Room-temperature ML-estimated lattice thermal conductivity of Sr₀.₉₄Fe₄Sb₁₁.₃₅₅₂Bi₀.₇₂₄₈ (Im3̄): 2.10 W/(m K)

PdBr (F-43m)    ML-estimated formation enthalpy    -0.41 eV/atom

The ML-estimated Debye temperature θ_D of PdLa₂ is generally given as 150 K.

SnLaLiO₄ has an ML-estimated volume per atom of 14.84 Å^3.

Zn₂AlHf's room-temperature ML-estimated elastic stiffness constant C11 is 160 gigapascals.

CuCa₂Tl₂O₆ (space group I4/mmm) is known to have a room-temperature ML-estimated c lattice parameter of 16.96 Å.

% Ni1.92Zn0.08SiO4: ML-estimated thermal conductivity = 0.163 W/(cm K)

Meanwhile, the ML-estimated band gap of SnS₁.₆₉Se₀.₃₁ [P3̄m1] is 1.62 electron-volts.

# room-temperature ML-estimated band gap for Sr₀.₂Hg₀.₈PSe₃
value = '3.33 eV'

Key facts about Ca₂TaN₃
• ML-estimated band gap: 2.4 eV

For NbMg₄TmAs₄O₁₈: ML-estimated Young's modulus ≈ 122 GPa

entry: PbSc0.31Ta0.69O3 | ML-estimated band gap E_g | 3.83 eV